Estimates for ideal, clean interfaces

Na(110)/PtSi(011) | ML-predicted r2SCAN+rVV10 (remark: this method has passed no lab check, and failed one on pairs that react) | work of separation: 1.6 J/m2
NbO(100)/SrAgP(10-10) | ML-predicted r2SCAN+rVV10 (remark: this method failed a lab check: work of separation) | work of separation: 1.44 J/m2